Task: estimate the ML-r2SCAN meta-GGA result for ZrAsTe (Pnma).
Answer: highest phonon frequency 244 cm-1

Q: What does ML-r2SCAN+rVV10 give for Bi24As7PSe48 (Cc, no. 9)?
A: The highest phonon frequency is 343 cm-1.

Q: What does ML-r2SCAN meta-GGA give for Na2WTeO7 (Ama2)?
A: The highest phonon frequency is 964 cm-1.

Q: What does ML-r2SCAN+U give for Ba3MnSn2O9 (P63mc)?
A: The highest phonon frequency is 746 cm-1.

Task: estimate the ML-r2SCAN meta-GGA result for CaCu4Ga8 (I4/mmm, no. 139).
Answer: highest phonon frequency 245 cm-1

Task: estimate the ML-r2SCAN meta-GGA result for CaMnSi2S6 (C2/c, no. 15).
Answer: highest phonon frequency 609 cm-1

Task: estimate the ML-r2SCAN meta-GGA result for Ba3LuRu2O9 (P6_3/mmc, no. 194).
Answer: highest phonon frequency 791 cm-1

Q: What does ML-r2SCAN+rVV10 give for Cs(NH3)2NH2 (C222_1, no. 20)?
A: The highest phonon frequency is 3619 cm-1.

Q: What does ML-r2SCAN meta-GGA give for Sr2PtTiO6 (P2_1/c, no. 14)?
A: The highest phonon frequency is 803 cm-1.

Task: estimate the ML-r2SCAN+rVV10 result for ScSb3S6 (Cmc2_1, no. 36).
Answer: highest phonon frequency 378 cm-1

Task: estimate the ML-r2SCAN meta-GGA result for MgGaAlS4 (I-4).
Answer: highest phonon frequency 486 cm-1

Q: What does ML-r2SCAN+rVV10 give for Li2MnGeSe4 (Pmn2_1, no. 31)?
A: The highest phonon frequency is 375 cm-1.

Q: What does ML-r2SCAN+rVV10 give for In(SeO3)Cl (Pbca, no. 61)?
A: The highest phonon frequency is 874 cm-1.

Task: estimate the ML-r2SCAN meta-GGA result for SrYMn4 (Imm2).
Answer: highest phonon frequency 217 cm-1

Q: What does ML-r2SCAN meta-GGA give for Rb2TlGaS4 (I-42m, no. 121)?
A: The highest phonon frequency is 354 cm-1.

Q: What does ML-r2SCAN meta-GGA give for La2O(GeN2)2 (C2/c)?
A: The highest phonon frequency is 880 cm-1.

Task: estimate the ML-r2SCAN meta-GGA result for Sr6YInPd5 (P6_3/mcm, no. 193).
Answer: highest phonon frequency 164 cm-1

Q: What does ML-r2SCAN meta-GGA give for Tl2Fe3S4 (Ibam, no. 72)?
A: The highest phonon frequency is 372 cm-1.

Task: estimate the ML-r2SCAN+U result for SrCaVF6 (P-31c, no. 163).
Answer: highest phonon frequency 493 cm-1

Q: What does ML-r2SCAN meta-GGA give for GaSn7Au4 (P-62c, no. 190)?
A: The highest phonon frequency is 162 cm-1.

Task: estimate the ML-r2SCAN+U result for CoInF6 (R3m, no. 160).
Answer: highest phonon frequency 649 cm-1

Task: estimate the ML-r2SCAN meta-GGA result for Cs2MgV2O6Cl2 (Cm).
Answer: highest phonon frequency 1036 cm-1

Q: What does ML-r2SCAN+rVV10 give for YLiTeSe (Cmm2)?
A: The highest phonon frequency is 354 cm-1.

Q: What does ML-r2SCAN+rVV10 give for Cu2MnHfS4 (C2/c, no. 15)?
A: The highest phonon frequency is 366 cm-1.

Task: estimate the ML-r2SCAN+U result for NiMg2O6 (P-31m, no. 162).
Answer: highest phonon frequency 856 cm-1

Q: What does ML-r2SCAN+rVV10 give for SrSnP2Se8 (P-3, no. 147)?
A: The highest phonon frequency is 483 cm-1.

Q: What does ML-r2SCAN meta-GGA give for Mo2Os2N (R-3m, no. 166)?
A: The highest phonon frequency is 548 cm-1.

Task: estimate the ML-r2SCAN meta-GGA result for MgBeS2 (Cm, no. 8).
Answer: highest phonon frequency 602 cm-1

Q: What does ML-r2SCAN meta-GGA give for Sc2Si2O7 (P3m1)?
A: The highest phonon frequency is 1157 cm-1.

Q: What does ML-r2SCAN meta-GGA give for CaScSi (P-6m2, no. 187)?
A: The highest phonon frequency is 328 cm-1.

Q: What does ML-r2SCAN+U give for MgCoP4O12 (C2/c, no. 15)?
A: The highest phonon frequency is 1369 cm-1.

Q: What does ML-r2SCAN meta-GGA give for MnZn (P4/mmm, no. 123)?
A: The highest phonon frequency is 244 cm-1.